Neural-network predictions for possibly hypothetical materials (not calculations).

Formula & Method & Interfacial energy γ [J/m2] \\
\hline
PtIn2 on 6H-SiC(000-1) & ML-DFT (r2SCAN) & 1.72 \\